## Na2MgSi5O12 [P-1, triclinic]
ML-r2SCAN results
estimated band gap: 5.65 eV

## Pd2CrS2 [Ibam, orthorhombic]
ML-r2SCAN results
estimated band gap: 0.00 eV

## Sc10Al2Zn3SiC [P4mm, tetragonal]
ML-r2SCAN results
estimated band gap: 0.00 eV

## MoAlS3 [P-3m1, trigonal]
ML-r2SCAN+rVV10 results
estimated band gap: 1.30 eV

## KTi2Pd2BiSb2 [P3m1]
ML-r2SCAN results
estimated band gap: 0.00 eV

## RbMgBe3F9 [P-6c2]
ML-r2SCAN results
estimated band gap: 7.71 eV

## ZnAlRhO4 [Imma]
ML-r2SCAN results
estimated band gap: 1.76 eV

## Sc2Ni3 [Cmcm, orthorhombic]
ML-r2SCAN results
estimated band gap: 0.00 eV

## In4Sn5P [Cmcm, orthorhombic]
ML-r2SCAN results
estimated band gap: 0.00 eV

## SnTeS5 [P2_12_12_1, orthorhombic]
ML-r2SCAN+rVV10 results
estimated band gap: 1.38 eV

## AuSi3 [P321, trigonal]
ML-r2SCAN results
estimated band gap: 0.00 eV

## Ni3Ir2Pt2 [C2/m, monoclinic]
ML-r2SCAN results
estimated band gap: 0.00 eV